K2Al2Sb2O9 [P-3c1] / ML-HSE06 / predicted VBM–CBM gap 4.92 eV
BiFO2Sr [#11], (201)-oriented surface, from the bulk band edges / ML-HSE06 / VBM depth below vacuum 5.59 eV
Fm-3m Na2Te(111) on Pm-3m LaAlO3(110) / ML-r2SCAN+rVV10 (remark: this method failed a lab check) / ideal work of separation (W_sep) 0.52 J m-2
Zr2RuRh5B [I4mm] / ML-r2SCAN / predicted VBM–CBM gap 0.00 eV
crystalline WAg–a-HfO2 interface, interfacial oxygen 7 nm⁻² / ML-r2SCAN (remark: a learned potential made the glass) / unrelaxed work of adhesion 2.49 J m-2
C10H14O2 [#4], (001)-oriented surface, from the bulk band edges / ML-r2SCAN / VBM depth below vacuum 5.36 eV
InO6TaTi [#163] / ML-r2SCAN / mh* 2.62 m_0
a-W54N36B10 / ML-r2SCAN (remark: a learned potential made the glass) / formation energy relative to the pure elements -0.04 eV per atom
BaMgTi2As4 [Fmmm] / ML-HSE06 / E_form -0.90 eV per atom
Mg2Ni3Rb2S6 [#186], neutral Mg-site vacancy, Mg-rich / ML-r2SCAN+rVV10 / formation energy 4.19 eV
B4C2SeS [I-4], Be on B's site / an ML model of the study of a defect (r2SCAN, against HSE06's band edges, with one trapped carrier's self-interaction removed) (remark: further charges may be stable) / defect formation energy E_f (EF at midgap, most favorable chemical potentials) 1.43 eV
CGaGeO6 [#59], (101)-oriented surface / ML-r2SCAN+rVV10 / VBM depth below vacuum 7.66 eV